Neural-network predictions for known or invented materials:

With ML-DFT-r2SCAN, we obtain for Ti2NiFe2 [P4/nmm, No. 129] a Debye temperature of 418 K.
Calculations on Si2GaPd [Fm-3m, No. 225] with ML-DFT-r2SCAN yield a Debye temperature of 248 K.
Calculations on MgTa4Zn16Fe3 [C2/m] with ML-DFT-r2SCAN yield a Debye temperature of 365 K.
With ML-r2SCAN+rVV10, we obtain for Ba6Te3O [Cmc2_1, No. 36] a Debye temperature of 126 K.
With ML-r2SCAN+rVV10, we obtain for P3S4O2 [P63/mmc] a Debye temperature of 224 K.
With ML-r2SCAN+rVV10, we obtain for C5H5CuBrN3O [P2_1, No. 4] a Debye temperature of 254 K.
With ML-DFT-r2SCAN, we obtain for HoCo4P12 [Im-3, No. 204] a Debye temperature of 607 K.
With ML-r2SCAN+rVV10, we obtain for CuGa5S8 [P-42m, No. 111] a Debye temperature of 345 K.
With ML-DFT-r2SCAN, we obtain for Lu3ScIr2O10 [I4/mcm, No. 140] a Debye temperature of 423 K.
Calculations on Ge3B8Sb16As12Se9 [Cmmm, No. 65] with ML-DFT-r2SCAN yield a Debye temperature of 236 K.
Calculations on La4Mg3In2 [P-3m1, No. 164] with ML-DFT-r2SCAN yield a Debye temperature of 218 K.
Calculations on Ti6RuAs2 [P-62m, No. 189] with ML-DFT-r2SCAN yield a Debye temperature of 455 K.
With ML-r2SCAN+rVV10, we obtain for MgMoS4 [P-42m, No. 111] a Debye temperature of 222 K.
With ML-DFT-r2SCAN, we obtain for Zr10CrSb4As [I422, No. 97] a Debye temperature of 341 K.
With ML-DFT-r2SCAN, we obtain for BaTi4Ni [Pmma] a Debye temperature of 274 K.
With ML-DFT-r2SCAN, we obtain for Y6Zn9Ge2Sb3Pt2 [R3, No. 146] a Debye temperature of 296 K.
Calculations on Zr2Pd3Ni3 [Pmmm, No. 47] with ML-DFT-r2SCAN yield a Debye temperature of 396 K.
Calculations on IrSbSe4 [C2/m, No. 12] with ML-r2SCAN+rVV10 yield a Debye temperature of 220 K.
Calculations on Ba2Mo7Te18 [P-1, No. 2] with ML-r2SCAN+U yield a Debye temperature of 165 K.
With ML-DFT-r2SCAN, we obtain for NH4Zn4(NH3)(NpO4)3 [P-1, No. 2] a Debye temperature of 326 K.
Calculations on CaSc3Zr [P4/nmm, No. 129] with ML-DFT-r2SCAN yield a Debye temperature of 302 K.
With ML-DFT-r2SCAN, we obtain for FeIrPt6 [I4/mmm, No. 139] a Debye temperature of 304 K.
With ML-DFT-r2SCAN, we obtain for WMo2O7 [Cc, No. 9] a Debye temperature of 543 K.
With ML-DFT-r2SCAN, we obtain for NbCo3In2 [P4/mmm, No. 123] a Debye temperature of 371 K.
With ML-r2SCAN+U, we obtain for Ni2Ag4TeSF16 [P4/mbm, No. 127] a Debye temperature of 229 K.
With ML-DFT-r2SCAN, we obtain for Ti3Zn2Al3 [P-62m] a Debye temperature of 541 K.
With ML-DFT-r2SCAN, we obtain for Sr6Ga9AgPd8PtRh [I-4m2, No. 119] a Debye temperature of 219 K.
With ML-DFT-r2SCAN, we obtain for GeCuN [C2/c, No. 15] a Debye temperature of 342 K.
With ML-r2SCAN+U, we obtain for Mg2TaGeO6 [R3] a Debye temperature of 549 K.
Calculations on Ba3Zn4Si2 [C2/m] with ML-DFT-r2SCAN yield a Debye temperature of 245 K.
Calculations on TlBiP2Se6 [I4/m, No. 87] with ML-r2SCAN+rVV10 yield a Debye temperature of 145 K.
Calculations on LuPdAl4 [Cmcm, No. 63] with ML-DFT-r2SCAN yield a Debye temperature of 385 K.